Predictions of a model fitted to DFT (not calculations)

compound  symmetry  functional  predicted band gap with SOC [eV]
ScGaSb2 (scandium gallium antimonide)  Cmcm, #63  ML-r2SCAN+rVV10  0.00
Ca2O2(SeN2)  P-3m1, #164  ML-GW (G0W0@r2SCAN)  4.83